Estimates for ideal, clean interfaces

Calculations on P4/nmm NdSF(001) on P-4m2 AlInAs2(001) [zincblende (100)] with ML-estimated r2SCAN+rVV10 yield an interfacial work of separation of 0.46 J m⁻². With ML-estimated r2SCAN+rVV10, we obtain for Cmmm Ta5B6(010) on I4/mcm Zr2Si(001) an interfacial work of separation of 4.71 J m⁻².